Estimated by a model fitted to DFT

compound; case; theory; pair binding energy (> 0 is attractive) for Ta_Hf⁻⁴ + Na_i⁰ → (Ta_Hf–Na_i)⁻⁴ [eV]
ferroelectric orthorhombic hafnium dioxide; (Na_i + Ta_Hf) complex; estimated HSE; 1.47